Surrogate-model predictions

trigonal Ta2C (0001) on cubic Ar (100) was studied in ML-predicted r2SCAN+rVV10 (remark: this method failed a lab check: work of separation), where its work of separation W_sep equals 0.19 J/m^2.
Within ML-predicted r2SCAN+rVV10, Pt3Sn(111) on NaCl(110) (rock salt structure) (remark: this method failed a lab check: a work of adhesion's change between two substrates) is found to have a work of separation W_sep of 0.5 J/m^2.
tetragonal ZnSiAs2 (110) on double perovskite Ca3WO6 (010) was studied in ML-predicted r2SCAN+rVV10, where its work of separation W_sep equals 1.38 J/m^2.
Within ML-predicted r2SCAN+rVV10, cubic PbTe (111) on rhombohedral CaGa2As2 (11-20) is found to have a work of separation W_sep of 0.71 J/m^2.
tetragonal AlInAs2 (001) [zincblende (100)] on orthorhombic LaYO3 (100) was studied in ML-predicted r2SCAN+rVV10, where its work of separation W_sep equals 0.96 J/m^2.
P63/mmc Ti2AlC(0001) on F-43m AlAs(111)A was studied in ML-predicted r2SCAN+rVV10 (remark: this method failed a lab check: work of separation), where its work of separation W_sep equals 2.8 J/m^2.
Within ML-predicted r2SCAN+rVV10, monoclinic Cu6Sn5 (001) on orthorhombic La3TaO7 (001) (remark: this method failed a lab check: work of separation) is found to have a work of separation W_sep of 1.17 J/m^2.
hexagonal AuSn (10-11) on trigonal HfTe2 (0001) was studied in ML-predicted r2SCAN+rVV10, where its work of separation W_sep equals 0.61 J/m^2.
tetragonal ZnF2 (110) on cubic AlP (110) was studied in ML-predicted r2SCAN+rVV10, where its work of separation W_sep equals 1.53 J/m^2.
Within ML-predicted r2SCAN+rVV10, hexagonal Nb2AlC (0001) on NaCl-type TbAs (100) is found to have a work of separation W_sep of 2.59 J/m^2.
Within ML-predicted r2SCAN+rVV10, trigonal PtSe2 (0001) on CsCl-type TiTc (110) is found to have a work of separation W_sep of 2.16 J/m^2.
Within ML-predicted r2SCAN+rVV10, tetragonal Hf2Si (101) on cubic CaSe (100) (remark: this method failed a lab check: work of separation) is found to have a work of separation W_sep of 1.23 J/m^2.
Within ML-predicted r2SCAN+rVV10, hexagonal Hf5Ge3 (0001) on orthorhombic RuB2 (100) is found to have a work of separation W_sep of 3.98 J/m^2.
tetragonal Ta2Si (211) on orthorhombic BaAg2 (011) was studied in ML-predicted r2SCAN+rVV10, where its work of separation W_sep equals 1.74 J/m^2.
Within ML-predicted r2SCAN+rVV10, cubic ThN (100) on orthorhombic ZrGe2 (001) is found to have a work of separation W_sep of 2.1 J/m^2.
Within ML-predicted r2SCAN+rVV10, P4/nmm AcOCl(001) on Fm-3m BaF2(110) is found to have a work of separation W_sep of 0.55 J/m^2.